Machine-learning estimates, not calculations

Within ML-HSE06, the Ca_Ga-Mg_In pair in CuAu-I ordered InGaAs2 (P-4m2) (an ordered alloy) (remark: shallow levels aren't counted) is found to have a thermodynamic -1/-2 level above the valence band of 0.29 eV.